Predictions of a model fitted to DFT for real and hypothetical materials

Formula; Symmetry; Case; Theory; Remark; Result
glassy As12Ga8Se61S19; -; -; ML-HSE06; a learned potential made the glass; estimated Eg (without band tails) 2.0 eV
AlZr3N4; Pm-3m; V_Al^×, in the aluminum-rich limit; ML-r2SCAN; -; ΔEf -0.8 eV
LiGaSi2O6; C2/c; -; ML-r²SCAN+U; without LO-TO splitting; highest-frequency Γ mode without LO–TO splitting 1080 cm^-1
Y3Co7Ga2; R-3m; -; ML-r2SCAN; -; shear modulus 50 GPa
LaOBr(001) (P4/nmm)/As2Te3(100) (C2/m) stack; -; -; ML-r²SCAN+rVV10 with HSE06 band edges; -; Ev(LaOBr) - Ev(As2Te3) -2.8 eV
glassy 36Ta2O5-40.3ZnO-15.8GeO2-7.9Ga2O3 (mol%); -; -; ML-r²SCAN+rVV10; a learned potential made the glass; material density 6.8 g/cc
amorphous Sr0.9Y0.1O1.05/4H-SiC; -; -; ML-r²SCAN with hybrid band edges; "a learned potential made the glass; this method failed a lab check"; Ec(Sr0.9Y0.1O1.05) - Ec(4H-SiC) -0.7 eV
Fm-3m SrS(100) on I41/amd TiO2(112); -; -; ML-r²SCAN+rVV10 with HSE06 band edges; -; Ev(SrS) - Ev(TiO2) 2.7 eV
ScPt3/InGaP2(110) Schottky junction; -; -; ML-r2SCAN; -; areal energy density of the interface 0.3 J m⁻²
crystalline ZrC on amorphous ZrO2; -; -; ML-r2SCAN; a learned potential made the glass; work per unit area to separate the interface without relaxation 2.1 J m⁻²
Pt(111) on GeO2(110) (rutile structure); -; -; ML-r²SCAN+rVV10; this method failed a lab check; separation work 1.0 J m⁻²
amorphous In40Ti35B25 oxide; -; -; ML-r²SCAN+rVV10; a learned potential made the glass; formation energy relative to the pure elements -2.6 eV atom⁻¹
Ca4SnGe3As6P2; R3; -; ML-HSE06, on the structure from r²SCANh; -; electronic contribution to the relative permittivity at the HSE06 level 10
Sr0.5Pb0.5Hf0.5Ge0.5O3/AgTaO3 on SrTiO3(001); -; -; an ML model of a dielectric-dependent hybrid+SOC; this method failed a lab check; Ev(Sr0.5Pb0.5Hf0.5Ge0.5O3) - Ev(AgTaO3) 0.3 eV
HfSi3S8; P21; F_S, defect formation energy minimized over growth conditions; ML-r²SCAN with HSE06 band edges; further charges may be stable; formation energy with the Fermi level at midgap 0.9 eV
CeAl5SnPd2Au8; C2/m; -; ML-r2SCAN; -; plasma energy ħω_p 4.2 eV